Estimates, from a fitted model

# ML-estimated θ_D [K]; ML-estimated volume per atom [Å³ per atom]; ML-estimated thermal conductivity [W/(m K)]
Ti-Pt compound Ti2Pt: 340 15.94 15.9
Hf-Mg-Fe compound Hf2Mg0.94Fe0.06: 250 22.2 15.5
Ho6.44Ni0.56Te2Au2: 190 26.1 1.75
MoAs: 440 16.11 31.9
erbium chloride ErCl13: 140 28.9 1.18
thallium germanide Tl0.94Ge0.06: 84 28.5 17.0
SbTaV: 270 17.98 7.6
Mg4CoPdSi1.97Sn0.03: 460 16.69 30.9
potassium yttrium arsenide K3Y3As4: 240 29.6 2.19
zirconium erbium bromide Zr0.97Er0.03Br3.23: 150 31.7 0.94
potassium silicide K24Si136: 490 20.1 15.1
Ba3S2(GeO4)3: 330 16.35 1.89
K0.87Al0.98Si1.13Ga0.014: 340 25.4 4.16
Sr2CuTe0.93W0.07O6: 390 12.47 2.71
TiPRu2: 440 13.24 18.3
Mg3Cu6Sn7Se12S8: 230 22.6 1.18